Surrogate-model predictions

InGaZnO4 (P2/m), Nb-on-In substitution paired with the Si_In substitutional defect at nearest-neighbour distance, an ordered alloy by ML-predicted HSE06 => binding energy of the +3 complex -0.22 eV
silicon, Pt on Si's site next to interstitial Mn by ML-predicted HSE06 => pair binding energy for a Fermi level at the conduction band's bottom 1.46 eV
4H-SiC (P63mc), Ag atom occupying a Si site next to substitutional As on the Si sublattice by ML-predicted HSE06 => binding energy (positive if they attract) (Fermi level at mid-gap) 0.85 eV
α-quartz SiO2, first-neighbour pair formed by a single B atom replacing Si and Si at an interstitial site by ML-predicted HSE06 => complex binding energy, B_Si(0) + Si_i(+2) → B_Si–Si_i(+2) 2.57 eV